This document contains no calculations or measurements, only machine-learned estimates of what each named method would give. Some random noise has been added.

Here the segregation energy (dopant energy at the best interface site minus that inside the semiconductor) for the P_Si substitutional defect at the interface of Si(111) with an overlayer of Yb (remark: an idealized interface) is given by ML-r2SCAN as -0.9 eV.
Estimated pair binding strength (energy by which the neutral pair lies below its separate neutral constituents) for a complex of Pt on the Al sublattice and B on the Al sublattice at nearest-neighbour separation in α-Al2O3 (ML-HSE06): 0.9 eV.
For Y2SiO5(-111) (X2 oxyorthosilicate structure) covered first with 0.44 ML of O and then with Ni(111) (remark: this method failed a lab check: a work of adhesion's change between two substrates), the ML-r2SCAN+rVV10 work of separation is about 1.1 J/m2.
Next is the LaIr5/Si(111) heterointerface hosting substitutional Ge (remark: an idealized interface), where ML-r2SCAN puts the best-site segregation energy (interface minus semiconductor interior) at -0.2 eV.
As for the first-neighbour pair formed by an interstitial Na atom and an interstitial Al atom in bulk 2H-WS2, the neutral complex binding energy with ML-HSE06 comes out at 0.9 eV.
Within the ML-r2SCAN approximation, the interface segregation energy (lowest-energy interface site minus semiconductor bulk site) for Sn on a host lattice site at the plane of contact between amorphous Zr0.9Al0.1O1.95 and Si(001) (remark: an idealized interface; a learned potential made the glass) takes the value -0.22 eV.
We report the ML-HSE06 interstitial binding energy (relative to the existing neutral cluster and a distant neutral interstitial, positive if bound) for F at an interstitial site attached to a monovacancy with one Bi substituted in its first shell in Ge (Fd-3m) as 1.59 eV.
For a system consisting of In on the Si sublattice at the plane of contact between Ni3Sb (relaxed from COD 1537947) and Si(001) (remark: an idealized interface), the ML-r2SCAN segregation energy (energy change on moving the dopant from inside the semiconductor to its most stable interface site) is -1.20 eV.
Note that the ML-HSE06 pair binding energy for Se on the C sublattice with the Mo-on-Si substitution as its nearest neighbour in SiC (P63mc) (remark: all defects neutral) is 3.44 eV.
The ML-r2SCAN+rVV10 value of the relaxed separation work (lower of the values for leaving the impurity on the film or on the substrate) for Pd(111) deposited over 3.4 Cr atoms per square nanometre on rock salt-type TiN(110) (remark: this method has passed no lab check, and failed one on pairs that react) is about 4.0 J/m².
For substitutional Al sitting between the Pt3Ga (relaxed from COD 1523390) film and the Si(001) surface (remark: an idealized interface), the ML-r2SCAN segregation energy (dopant energy at the best interface site minus that inside the semiconductor) is -1.6 eV.
